A fitted model's guesses for real and hypothetical materials:

Within ML-HSE06, ErPdAs in F-43m, no. 216 is found to have an ε∞ of 15. LaGa2RhO6 in Cm was studied in ML-r2SCAN, where its ε∞ equals 4.9. Within ML-HSE06, W2MoSe3S3 in Cmc21 is found to have an ε∞ of 11. Mn2W2O9 in Pmmn was studied in ML-HSE06, where its ε∞ equals 5.0. Within ML-r²SCAN and r²SCAN+rVV10, ordered BeS0.5Se0.5 in P3m1, no. 156 is found to have an ε∞ of 5.3. Within ML-r2SCAN, PdSiSe3 in Pm, no. 6 is found to have a r2SCAN high-frequency relative permittivity of 8.0. Within ML-r2SCAN, YAlMoO6 in P312, no. 149 is found to have an ε∞ of 4.7. GeBS2 in P21, no. 4 was studied in ML-r2SCAN, where its ε∞ equals 6.9. Within ML-r2SCAN, TaON in C2/m, no. 12 is found to have a r2SCAN high-frequency relative permittivity of 6.5. Within ML-r2SCAN, Rb2CaPbCl6 in P21/c, no. 14 is found to have a r2SCAN high-frequency relative permittivity of 2.9. Sr4LiCa2Al5As10 in P2/m, no. 10 was studied in ML-r2SCAN, where its ε∞ equals 9. Within ML-HSE06, Ba3Hf2UCu10O21 in P-1, no. 2 is found to have an ε∞ of 5.2. SrV2SiO8 in P-3, no. 147 was studied in ML-r2SCAN, where its ε∞ equals 3.6. Within ML-r2SCAN, NaAsTeS in Pm, no. 6 is found to have a r2SCAN high-frequency relative permittivity of 14. NaZrTlNF9 in Pmc21 was studied in ML-r2SCAN, where its ε∞ equals 2.3. CuSe2O5 in C2/c, no. 15 was studied in ML-r²SCAN and r²SCAN+rVV10, where its ε∞ equals 4.0. Hf2Se5 in P21/m was studied in ML-HSE06, where its ε∞ equals 9. Within ML-HSE06, CdGa2Te4 in P-421m is found to have an ε∞ of 8. Zn7Hf(BO3)6 in R-3 was studied in ML-HSE06, where its ε∞ equals 3.2. Ca2MnWO6 in I4/mmm, no. 139 was studied in ML-HSE06, where its ε∞ equals 4.4. Within ML-r2SCAN, Ba2Ag2SeOF2 in P4mm, no. 99 is found to have an ε∞ of 4.7. PbLuCuS3 in Cmcm, no. 63 was studied in ML-r2SCAN, where its r2SCAN high-frequency relative permittivity equals 9. HgBe4I10 in I-4, no. 82 was studied in ML-HSE06, where its ε∞ equals 3.7. Within ML-r2SCAN, Cs3GeF7 in P4/mbm, no. 127 is found to have an ε∞ of 2.2.